Surrogate-model predictions

Compound; Method; Remark; Work of separation [J/m²]
VRh3(110)/Fe2B(001); ML-estimated r2SCAN+rVV10; -; 5.35
R-3c Al2O3(0001) on P63/mmc CaIn2P2(0001); ML-estimated r2SCAN+rVV10; -; 1.12
Cd(0001) on thortveitite-type Y2Si2O7(110); ML-estimated r2SCAN+rVV10; this method failed a lab check: a work of adhesion's change between two substrates; 0.56
NiB(110)/ZrPtGe(001); ML-estimated r2SCAN+rVV10; -; 3.49
Fe(110) on WO2(100) (tugarinovite structure); ML-estimated r2SCAN+rVV10; this method has passed no lab check, and failed one on pairs that react; 2.57
P4/mmm TiAl(101) on P3121 AlPO4(0001); ML-estimated r2SCAN+rVV10; this method failed a lab check: work of separation; 2.01
Sb(0001)/MoSi2(110); ML-estimated r2SCAN+rVV10; -; 1.64
LaSe(100)/6H SiC(10-10); ML-estimated r2SCAN+rVV10; this method failed a lab check: work of separation; 2.52
Rh(110)/BiGaO3(001); ML-estimated r2SCAN+rVV10; this method failed a lab check: work of separation; 1.35
ferroelectric orthorhombic ZrO2(110)/AlSb(110); ML-estimated r2SCAN+rVV10; -; 1.03
Ta2N(0001)/RbPrSe2(0001); ML-estimated r2SCAN+rVV10; this method failed a lab check: work of separation; 0.73
ZrTe(11-20)/SrMg(110); ML-estimated r2SCAN+rVV10; -; 1.19